Learned estimates of DFT results for possibly hypothetical materials (not calculations)

YZr<sub>3</sub>N (No. 31), Va<sub>N</sub>[0] center, at the N-rich extreme by ML-r²SCAN -> formation energy 4.20 eV
AgV<sub>2</sub>Te<sub>4</sub> (No. 227), Va<sub>Ag</sub>[0] center, at the Ag-rich extreme by ML-r²SCAN+rVV10 -> formation energy 0.58 eV
Ba<sub>5</sub>La<sub>3</sub>Ru<sub>4</sub>Ta<sub>4</sub>O<sub>24</sub> (No. 1), Va<sub>O</sub>[0] center, at the O-rich extreme by ML-r²SCAN -> formation energy 4.74 eV
WRe<sub>2</sub> (No. 194), Va<sub>W</sub>[0] center, at the W-rich extreme by ML-r²SCAN -> formation energy 2.97 eV
LiAc<sub>2</sub>CuO<sub>2</sub>Se<sub>2</sub> (No. 115), Va<sub>Se</sub>[0] center, at the Se-rich extreme by ML-r²SCAN -> formation energy 3.87 eV
Sr2ZnO3 (Pnma), neutral O vacancy, O-rich by ML-r²SCAN -> formation energy 5.21 eV
RbAl(SO4)2 (Pnma), neutral Rb vacancy, Rb-rich by ML-r²SCAN -> formation energy 6.49 eV
BaAlO(BO<sub>3</sub>) (No. 56), Va<sub>Ba</sub>[0] center, at the Ba-rich extreme by ML-r²SCAN -> formation energy 10.77 eV
AsSF (No. 11), Va<sub>As</sub>[0] center, at the As-rich extreme by ML-r²SCAN -> formation energy 2.14 eV
Hf2GeSi (P21/m), neutral Si vacancy, Si-rich by ML-r²SCAN -> formation energy 2.61 eV
CdCuSe<sub>2</sub> (No. 122), Va<sub>Cd</sub>[0] center, at the Cd-rich extreme by ML-r²SCAN+rVV10 -> formation energy 2.87 eV
Ca<sub>2</sub>MnZn<sub>3</sub>Co<sub>3</sub>B<sub>4</sub> (No. 115), Va<sub>Ca</sub>[0] center, at the Ca-rich extreme by ML-r²SCAN -> formation energy 2.78 eV